Approximate values from a learned model for real and hypothetical materials.

According to ML-HSE, amorphous Si22.3Y11.7Sc5.1O43.3N17.7 (remark: a learned potential made the glass) has an estimated E_gap (incl. tail states) of 4.46 eV. At the ML-r²SCAN level, tetragonal Ni2AuIn (space group No. 123) shows an estimated band gap of 0.00 eV. According to ML-r²SCAN, amorphous W58Al21Fe17B4 (remark: a learned potential made the glass) has a formation energy of 0.24 eV/atom. According to ML-HSE, amorphous Y39Si37Sc24 oxide (remark: a learned potential made the glass) has an estimated E_gap (incl. tail states) of 5.58 eV. At the ML-RPBE level, a rhombohedral Eu2Fe2Co15(01-12) slab (space group No. 166) shows an adsorption energy of atomic hydrogen at the GGA-RPBE level of -0.53 eV. At the ML-r²SCAN level, amorphous SiO2 with a W3Os metal gate (remark: a learned potential made the glass) shows an unrelaxed work of separation of 1.72 J m-2. According to ML-HSE, monoclinic Y2MnCO6 (space group No. 14) has an estimated band gap of 4.59 eV. At the ML-r²SCAN level, a cubic VFe2B2PdRu2(110) slab (space group No. 225) shows an E_surf of 2.47 J m-2. At the ML-r²SCAN level, an orthorhombic Pd9Au2Hg2InGa2(010) slab (space group No. 65) shows an oxygen adsorption energy calculated with the r²SCAN functional of 2.92 eV. At the ML-r2SCAN+rVV10 level, amorphous La89Hf11 oxide (remark: a learned potential made the glass) shows a mass density (ρ) of 6.56 g/cm3. According to ML-r2SCAN+rVV10, NaLiCeBr6 (space group P-31c) has a hole eff. mass of 5.0 m_0. At the ML-r²SCAN level, a cubic Ti2AlC(210) slab (space group No. 225) shows an E_surf of 2.06 J m-2. According to ML-r²SCAN, C4H8Br2O2Zn (space group P21/c) (remark: without LO-TO splitting) has a maximum zone-center phonon frequency (no LO-TO splitting) of 3247 cm⁻¹. At the ML-r2SCAN+rVV10 level, amorphous Sc20.2Hf19.4O42.9N17.5 (remark: a learned potential made the glass) shows an elastic modulus of 152 GPa. According to ML-r2SCAN+rVV10, In(101) on Si-ended Mo3Si(110) (A15 structure) (remark: this method failed a lab check) has an ideal work of separation of 1.88 J m-2. At the ML-r²SCAN level, Pb in Ru at 550 K shows a grain-boundary segregation free energy ΔG_seg of -1.02 eV. According to ML-r²SCAN, a triclinic CeTi7O16(11-3) slab (space group No. 2) has an E_vac − E_VBM of 7.50 eV. At the ML-r²SCAN level, tetragonal Y2Si3Ge10 (space group No. 81) shows a formation energy of -0.19 eV/atom. According to ML-r²SCAN, triclinic Cs3MgF5 (space group No. 2) has a static εr of 7.9. At the ML-r2SCAN with HSE06 band edges level, AlN(000-1) contacted by PdSn3 (remark: this method failed a lab check) shows an n-type barrier height of 3.07 eV. According to ML-r2SCAN+D3, amorphous GaSiAsSe (atomic ratio Ga:Si:As:Se = 29:31:28:12) (remark: a learned potential made the glass) has an estimated energy gap excluding band tails of 1.70 eV. According to ML-r2SCAN+rVV10, a tetragonal NaCu2PSe4(102) slab (space group No. 121) has an E_vac − E_VBM of 5.02 eV. At the ML-r2SCAN+rVV10 with HSE06 band edges level, a Hf2S(10-12) (P63/mmc) contact on LiH(100) (Fm-3m) (remark: this method failed a lab check) shows an n-type barrier height of 0.69 eV. According to an ML model of a dielectric-dependent hybrid+SOC, PbHf0.75Sn0.25O3/AgTaO3 on CaZr0.75Ti0.25O3(001) (remark: this method failed a lab check) has a conduction band offset ΔEc (positive if lower in PbHf0.75Sn0.25O3) of 0.02 eV.